Na2Pd3Sn5 (Cmc21) by ML-r2SCAN → cohesive energy per atom 3.5 eV per atom